Estimates, from a fitted model

Columns: ML-estimated total thermal conductivity [W/(m K)]; ML-estimated highest optical phonon frequency [cm^-1]
LaAs0.7P0.3: 2.5 230
Rb3Tl7I10: 0.32 95
Cd0.7Hg0.3Te: 1.2 150
Mo0.09W0.91S2: 90 460
Zn3FeSe5: 2.3 260
RbPrO2: 2.6 430
Zr3Fe3Sb4 (I-43d, No. 220): 3.2 260
NbCoSi: 11 450
Zr1.12Ir0.686Co0.294Sb0.9 (F-43m, No. 216): 6.8 240
KBaGd4Ge2Br7: 0.64 230
AlGe7: 20 360
CePr0.3Y2.7Se6: 1.0 230
P5Si1.7Sn1.3: 5.5 520
RbNbTe3: 0.9 240
CaH4TeO6: 1.5 2500
SiSRh: 15 500
Cs2Se: 0.78 100
Nd2PdO4: 3.8 560
Zr0.86Ti0.14CoSb: 11 270
SrAs2: 1.2 230
Cu2Sn: 90 220
SrGe7P10: 2.8 420
PrAgS2 (P21, No. 4): 0.9 280
Sr2Pb2SeI2Br4: 0.32 170
Sr2RuHfO6: 3.5 800
NaAu0.3Sc0.7F4: 1.7 590
SrMn0.98Cu0.02Sb2: 8 190
MgBiSO2: 2.3 570
La1.88Y0.12Ga0.33SbSe5: 0.62 230
BaHfAg2Se4 (I222, No. 23): 0.49 250
BaEu2H6: 3.1 1200
Ag2Zn(GeS3)2: 0.65 430